Approximate values from a learned model for real and hypothetical materials:

[ML-hybrid DFT (HSE06)] TiV2O7 in Pa-3, interstitial O (remark: further charges may be stable): transition level above valence band (+1/0) = 1.68 eV
[ML-hybrid DFT (HSE06)] SrNiSn in No. 186: predicted band gap = 0.00 eV
[ML-r2SCAN+rVV10] Ra2Ca2Sb2S in I4/mmm: bulk modulus = 36.4 GPa
[ML-r2SCAN+rVV10] (31-1)-oriented AcNbO4 surface in No. 13: ionization potential = 6.59 eV
[ML-hybrid DFT (HSE06)] (10-11)-oriented CoAlO3 surface in No. 155, from the bulk band edges: ionization potential = 8.12 eV
[ML-DFT (r2SCAN)] Cu with Au in solid solution (550 K): free energy of segregation to grain boundaries = -0.33 eV
[ML-r2SCAN+rVV10] ZrSiS/GaTe monolayer: unrelaxed work of separation = 0.29 J/m²
[ML-r2SCAN+rVV10] anti-ThCr2Si2-type La2BiO2 (101)/β-ZrMo2O8 (20-1) interface (remark: this method failed a lab check): work of separation = 1.48 J/m²
[ML-r2SCAN+rVV10] melt-quenched amorphous B–Se (12 at.% B and 88 at.% Se) (remark: a learned potential made the glass): formation energy = -0.05 eV/atom
[ML-hybrid DFT (HSE06)] OIrPtSn2 in No. 129: predicted band gap = 0.00 eV
[ML-r2SCAN+rVV10] (41-50)-oriented KHgCl3 surface in No. 174, from the bulk band edges: ionization potential = 7.09 eV
[ML-r2SCAN with HSE06 band edges] TaTe2 on GaP (110) (remark: this method failed a lab check): electron barrier = 1.24 eV